Values estimated by a neural network for possibly hypothetical materials (not first-principles results)

compound  method  remark  work of adhesion [J m-2]
GeSb₂Te₄ bilayer  ML-r2SCAN+rVV10  this method failed a lab check  0.328
Ta₂NiTe₆ bilayer  ML-r2SCAN+rVV10  this method failed a lab check  0.350
PbBi₂Se₄ bilayer  ML-r2SCAN+rVV10  this method failed a lab check  0.294
Nb₃GaSe₈ bilayer  ML-r2SCAN+rVV10  this method failed a lab check  0.338
ThTa₂Te₄ bilayer  ML-r2SCAN+rVV10  this method failed a lab check  0.359
GeP₂S₆ bilayer  ML-r2SCAN+rVV10  this method failed a lab check  0.259
CrITe₃ bilayer  ML-r2SCAN+rVV10  this method failed a lab check  0.287
bilayer AgTe2Br  ML-r2SCAN+rVV10  this method failed a lab check  0.343